Task: estimate the ML-r2SCAN+rVV10 result for amorphous Al<sub>2</sub>O<sub>3</sub>–Y<sub>2</sub>O<sub>3</sub>–HfO<sub>2</sub> (47.4 mol% Al<sub>2</sub>O<sub>3</sub>, 28.1 mol% Y<sub>2</sub>O<sub>3</sub>, 24.6 mol% HfO<sub>2</sub>) (remark: a learned potential made the glass).
Answer: E<sub>form</sub> -3.5 eV per atom

Task: estimate the ML-r2SCAN+rVV10 result for amorphous La64Ta36 oxide (remark: a learned potential made the glass).
Answer: E<sub>form</sub> -3.5 eV per atom

Q: What does ML-r2SCAN+rVV10 give for amorphous Si70B15H10C5 at 2.579 g/cm³ (remark: a learned potential made the glass)?
A: The E<sub>form</sub> is 0.3 eV per atom.

Task: estimate the ML-r2SCAN+rVV10 result for amorphous Ti<sub>55</sub>Si<sub>45</sub> (at.%, mass density 2.599 g cm⁻³) (remark: a learned potential made the glass).
Answer: E<sub>form</sub> -0.3 eV per atom